Values estimated by a neural network for known or invented materials

Within ML-r2SCAN, Mo2 Pd1 (Cmmm, No. 65) is found to have an intensity reflection coefficient at 550 nm of 63.4 %. O1 Se3 Y4 (Cmmm, No. 65) was studied in ML-r2SCAN, where its intensity reflection coefficient at 550 nm equals 48.7 %. ZnCo2H (Fm-3m) was studied in ML-r2SCAN, where its intensity reflection coefficient at 550 nm equals 55.8 %. Within ML-r²SCAN+rVV10, Ba2EuLaS4 (P2/m) is found to have an intensity reflection coefficient at 550 nm of 9.4 %. Au1 C1 La3 (Ima2, No. 46) was studied in ML-r²SCAN+rVV10, where its intensity reflection coefficient at 550 nm equals 51.5 %. In2 Ni2 Sr1 Zr1 (C2/m, No. 12) was studied in ML-r2SCAN, where its intensity reflection coefficient at 550 nm equals 49.6 %. Au1 Ca2 Rh5 Si2 (P4/mbm, No. 127) was studied in ML-r2SCAN, where its intensity reflection coefficient at 550 nm equals 53.3 %. Within ML-r2SCAN, Ba2 Cd3 Cu1 In7 P3 (Pmm2, No. 25) is found to have an intensity reflection coefficient at 550 nm of 56.0 %.